Calculated results with some random noise added

{"formula": "wurtzite ZnO", "sg": "P63mc", "case": "Ag on Zn's site next to Sn on Zn's site", "xc": "approximate HSE06 hybrid DFT", "complex binding energy (neutral defects, isolated defects minus complex) [eV]": 2.29}
{"formula": "polar orthorhombic HfO2", "case": "interstitial Ru diffusion, +2 charge state", "xc": "approximate HSE06 hybrid DFT", "migration energy (Em) parallel to [0 0 1] [eV]": 4.2}
{"formula": "hexagonal BN", "case": "interstitial Co diffusion, +1 charge state, unpaired electrons: 2", "xc": "approximate r2SCAN meta-GGA", "2D migration barrier in the (0 0 1) plane [eV]": 0.8}
{"formula": "wurtzite GaN", "sg": "P63mc", "case": "Mg on Ga's site next to interstitial F", "xc": "approximate HSE06 hybrid DFT", "remark": "Mg_Ga–F_i can rearrange into a lower defect", "(−1/−2) thermodynamic transition level above the valence band edge [eV]": 1.44}
{"formula": "quartz (SiO2)", "sg": "P3_221", "case": "Sn atom occupying a Si lattice site adjacent to a S atom occupying an O lattice site (SnSi–SO)", "xc": "approximate HSE06 hybrid DFT", "complex binding energy (neutral defects, isolated defects minus complex) [eV]": 1.33}
{"formula": "bixbyite In2O3", "sg": "Ia-3", "case": "N atom occupying an O lattice site adjacent to a Ga atom occupying an In lattice site (NO–GaIn)", "xc": "approximate HSE06 hybrid DFT", "(+3/+2) thermodynamic transition level above the valence band edge [eV]": 1.21}
{"formula": "MgO", "sg": "Fm-3m", "case": "O vacancy adjacent to an Al atom occupying a Mg lattice site (VO–AlMg)", "xc": "approximate HSE06 hybrid DFT", "complex binding energy ((Al_Mg–V_O) (q = +3) from Al_Mg (q = +1) + V_O (q = +2), isolated defects minus complex) [eV]": -0.58}
{"formula": "rutile SnO2", "case": "interstitial Ru diffusion, +3 charge state, unpaired electrons: 1", "xc": "approximate r2SCAN meta-GGA", "remark": "r2SCAN's barrier changed by -0.32 eV from the smaller supercell to the larger, so it may not be converged in the cell's size; If the spin changes on the way, to 3 unpaired electrons, the barrier in r2SCAN could be as low as 1.95 eV; If the spin changes on the way, to 3 unpaired electrons, the barrier in HSE06 could be as low as 2.03 eV", "migration energy (Em) parallel to [1 -1 0] [eV]": 2.25}
{"formula": "zinc-blende AlAs", "case": "As vacancy adjacent to a C atom occupying an As lattice site (VAs–CAs)", "xc": "approximate HSE06 hybrid DFT", "complex binding energy (neutral defects, isolated defects minus complex) [eV]": 1.69}
{"formula": "HfZrO4", "sg": "Pc", "case": "Y on Hf's site next to Y on Hf's site, an ordered alloy", "xc": "approximate HSE06 hybrid DFT", "complex binding energy (neutral defects, isolated defects minus complex) [eV]": 0.06}
{"formula": "α-Al2O3", "sg": "R-3c", "case": "Ca on Al's site next to Ca on Al's site", "xc": "approximate HSE06 hybrid DFT", "remark": "the host may rearrange around Ca_Al–Ca_Al(+2)", "complex binding energy ((Ca_Al–Ca_Al) (q = +2) from Ca_Al (q = +1) + Ca_Al (q = +1), isolated defects minus complex) [eV]": 0.81}
{"formula": "Si-I", "case": "C interstitial adjacent to a substitutional Sb impurity (C_i–Sb_Si)", "xc": "approximate HSE06 hybrid DFT", "complex binding energy ((Sb_Si–C_i) (q = -1) from Sb_Si (q = +1) + C_i (q = -1) + e⁻, isolated defects minus complex) [eV]": 0.45}
{"formula": "ZrN", "sg": "Fm-3m", "case": "W migration by the vacancy mechanism, rock-salt, on Zr's site, paired with a vacancy of Zr", "xc": "approximate r2SCAN meta-GGA", "remark": "The lowest form has the vacancy as far from the guest as the definition allows, so they may repel, and be kept together only by the definition", "migration barrier for 3D percolation [eV]": 3.91}
{"formula": "bixbyite Y2O3", "case": "interstitial He diffusion, neutral", "xc": "approximate r2SCAN meta-GGA", "migration barrier for 3D percolation [eV]": 0.83}
{"formula": "α-quartz GeO2", "sg": "P3121", "case": "Al on Ge's site next to Y on Ge's site", "xc": "approximate HSE06 hybrid DFT", "remark": "Al_Ge–Y_Ge can rearrange into a lower defect", "(0/−1) thermodynamic transition level above the valence band edge [eV]": 2.72}
{"formula": "β-Ga2O3", "case": "vacancy-mediated N diffusion on the O sublattice, -1 charge state", "xc": "approximate r2SCAN meta-GGA", "migration energy (Em) parallel to [0 1 0] [eV]": 3.85}
{"formula": "ZB GaAs", "case": "C atom occupying an As lattice site adjacent to an As antisite on the Ga site (CAs–AsGa)", "xc": "approximate HSE06 hybrid DFT", "complex binding energy ((As_Ga–C_As) (q = -1) from As_Ga (q = 0) + C_As (q = -1), isolated defects minus complex) [eV]": 0.11}
{"formula": "zinc-blende Si0.5Ge0.5", "sg": "F-43m", "case": "B atom occupying a Si lattice site adjacent to an As atom occupying a Si lattice site (BSi–AsSi), modeled as an ordered alloy", "xc": "approximate HSE06 hybrid DFT", "remark": "As_Si–B_Si(0) can rearrange into a lower defect; B_Si(-1) can rearrange into a lower defect", "complex binding energy ((As_Si–B_Si) (q = 0) from As_Si (q = +1) + B_Si (q = -1), isolated defects minus complex) [eV]": 0.3}
{"formula": "w-AlN", "case": "Zr atom occupying an Al lattice site adjacent to a S atom occupying a N lattice site (ZrAl–SN)", "xc": "approximate HSE06 hybrid DFT", "complex binding energy ((S_N–Zr_Al) (q = -1) from S_N (q = 0) + Zr_Al (q = -1), isolated defects minus complex) [eV]": 1.13}
{"formula": "β-Si3N4", "case": "O atom occupying a N lattice site adjacent to a Ge atom occupying a Si lattice site (ON–GeSi)", "xc": "approximate HSE06 hybrid DFT", "remark": "the host may rearrange around O_N(0)", "complex binding energy (neutral defects, isolated defects minus complex) [eV]": 0.33}
{"formula": "3C-SiC", "case": "C vacancy adjacent to a B atom occupying a Si lattice site (VC–BSi)", "xc": "approximate HSE06 hybrid DFT", "remark": "at or just beyond a band edge in HSE06", "(+1/0) thermodynamic transition level above the valence band edge [eV]": 2.56}
{"formula": "anatase TiO2", "case": "interstitial Al diffusion, +3 charge state", "xc": "approximate r2SCAN meta-GGA", "migration barrier for 3D percolation [eV]": 1}
{"formula": "InGaAs2", "sg": "P-4m2", "case": "K migration by the interstitial mechanism, ordered zinc-blende, charge +1", "xc": "approximate HSE06 hybrid DFT", "migration barrier for 3D percolation [eV]": 0.92}
{"formula": "Si2N2O", "sg": "Cmc21", "case": "vacancy of N next to a vacancy of Si", "xc": "approximate HSE06 hybrid DFT", "remark": "v_N–v_Si can rearrange into a lower defect", "(+1/0) thermodynamic transition level above the valence band edge [eV]": 0.87}
{"formula": "tetragonal SrTiO3", "case": "interstitial Cl diffusion, -1 charge state", "xc": "approximate r2SCAN meta-GGA", "migration barrier for 3D percolation [eV]": 1.02}
{"formula": "fcc Ni", "case": "interstitial B diffusion", "xc": "approximate r2SCAN meta-GGA", "migration barrier for 3D percolation [eV]": 1.55}
{"formula": "2H-WSe2", "sg": "P6_3/mmc", "case": "H interstitial adjacent to a Re atom occupying a W lattice site (H_i–Re_W)", "xc": "approximate HSE06 hybrid DFT", "remark": "the donor level of Re_W is probably too deep", "complex binding energy ((Re_W–H_i) (q = 0) from Re_W (q = 0) + H_i (q = 0), isolated defects minus complex) [eV]": 1.33}
{"formula": "zinc-blende InP", "case": "Zn atom occupying an In lattice site adjacent to a C atom occupying a P lattice site (ZnIn–CP)", "xc": "approximate HSE06 hybrid DFT", "remark": "C_P–Zn_In(+2) can rearrange into a lower defect; the host may rearrange around C_P–Zn_In(+2)", "complex binding energy (Fermi energy at the valence band edge, isolated defects minus complex) [eV]": 0.09}
{"formula": "zinc-blende GaP", "sg": "F-43m", "case": "P vacancy adjacent to a Si atom occupying a Ga lattice site (VP–SiGa)", "xc": "approximate HSE06 hybrid DFT", "remark": "Si_Ga–v_P can rearrange into a lower defect; v_P can rearrange into a lower defect", "complex binding energy (Fermi energy at the valence band edge, isolated defects minus complex) [eV]": -0.31}
{"formula": "zircon-type HfSiO4", "case": "interstitial Mn diffusion, +3 charge state, unpaired electrons: 4", "xc": "approximate HSE06 hybrid DFT", "migration energy (Em) parallel to [0 0 1] [eV]": 0.62}
{"formula": "diamond-cubic Ge", "case": "H interstitial adjacent to a substitutional Si impurity (H_i–Si_Ge)", "xc": "approximate HSE06 hybrid DFT", "(+1/−1) thermodynamic transition level below the conduction band edge [eV]": 0.91}
{"formula": "zircon-type ZrSiO4", "case": "interstitial Ti diffusion, +2 charge state, unpaired electrons: 2", "xc": "approximate r2SCAN meta-GGA", "migration energy (Em) parallel to [0 0 1] [eV]": 0.38}